The numbers that follow are not calculations or measurements: all are machine-learned estimates of what the specified method would give. Some random noise has been added.

Based on ML-predicted DFT (r2SCAN), the dopant segregation energy for nickel at an interstitial site at the plane of contact between Ti and SiGe (001) (remark: an idealized interface) is estimated at -1.7 eV.
Our ML-predicted DFT (r2SCAN) estimate of the segregation energy for germanium at a site normally held by Si in the interfacial region of Ta0.7Ga0.3O2.2/Si (001) (remark: an idealized interface; a learned potential made the glass) is 0.1 eV.
For a system consisting of a single tellurium atom replacing Se as a nearest neighbour of copper on the W sublattice in monolayer WSe2, the ML-predicted hybrid DFT (HSE06) pair binding strength (energy by which the neutral pair lies below its separate neutral constituents) is about 0.4 eV.
The entry for an overlayer of Pd (111) on BeAl2O4 (100) (olivine type) with 6.9e14 oxygen atoms per square centimetre at the buried interface (remark: this method failed a lab check: a work of adhesion's change between two substrates) records the ML-predicted r2SCAN+rVV10 interfacial work of separation (both surfaces relaxed, impurity retained by the one that binds it more strongly) as 1.2 J/m2.
Going by ML-predicted hybrid DFT (HSE06), the total complex binding energy (summed formation energies of the neutral constituents minus that of the neutral cluster) for the vacancy-centred AsGa2V cluster in diamond-cubic Ge (Fd-3m, #227) should be about 2.37 eV.
The entry for chromium at an interstitial site at the interface between TiAl2 and Si (111) (remark: an idealized interface) records the ML-predicted DFT (r2SCAN) segregation energy (best interface site versus semiconductor bulk, negative values favour pile-up) as -1.9 eV.
The ML-predicted DFT (r2SCAN) impurity-modified work of separation for the Ag (111)/Si2N2O (010) (sinoite type) interface after the addition of chromium at 2/3 monolayer coverage (remark: not checked against measurements) is 1.5 J/m2.
For an extra nickel atom between lattice sites at the interface between MoN (rock salt) and Si (110) (remark: an idealized interface), ML-predicted DFT (r2SCAN) gives the dopant segregation energy (best interface site relative to the semiconductor interior, negative if the interface is preferred) as -0.30 eV.
